Learned estimates of DFT results for real and hypothetical materials:

YGa on InAlAs2(110) / ML-r2SCAN with HSE06 band edges (remark: this method failed a lab check) / electron barrier height 0.27 eV
AlGaN₂(0001)/NbH₂ interface / ML-r2SCAN with HSE06 band edges (remark: this method failed a lab check) / electron barrier height 1.91 eV
Co on ZnO(000-1) / ML-r2SCAN with HSE06 band edges (remark: this method failed a lab check) / electron barrier height -0.03 eV
ScNiSi on 3C-SiC(001) / ML-r2SCAN with HSE06 band edges (remark: this method failed a lab check) / electron barrier height 0.38 eV
diamond(100)/PtSn interface / ML-r2SCAN with HSE06 band edges (remark: this method failed a lab check) / electron barrier height 4.59 eV
Ga₂AsP(110)/ZrIr₂ interface / ML-r2SCAN with HSE06 band edges (remark: this method failed a lab check) / electron barrier height 0.85 eV
GaN(0001)/NbGa₃ interface / ML-r2SCAN with HSE06 band edges (remark: this method failed a lab check) / electron barrier height 1.38 eV
N-terminated diamond(111)/MoSi₂ interface / ML-r2SCAN with HSE06 band edges (remark: this method failed a lab check) / electron barrier height 1.24 eV